Read every value below as a machine-learned estimate of what the stated method would give, not as a calculation or measurement. Some random noise has been added.

At the ML-HSE06 level, the interstitial detachment energy (cost of moving the added interstitial far from the cluster, all species neutral) for an extra Fe atom between lattice sites attached to a vacancy with four Be on neighbouring lattice sites in germanium is 2.3 eV.
For the energy of segregation (dopant at the optimal interface site minus dopant in the semiconductor) of one Zr atom in an interstitial position at the interface that Si(001) forms with BaGe (relaxed from COD 2311050) (remark: an idealized interface), ML-r2SCAN yields about -0.51 eV.
This section concerns Br at a site normally held by O and interstitial F on neighbouring sites in LaAlO3 (R-3c), whose binding energy (neutral pair relative to its separate neutral parts, positive if bound) in ML-HSE06 is 3.8 eV.
ML-HSE06 puts the neutral-pair binding energy (positive when the pair is more stable than its separate neutral parts) for SiGe, ordered as zinc blende (the real alloy is random) containing a single Au interstitial and the Li_i defect as nearest neighbours at 0.69 eV.
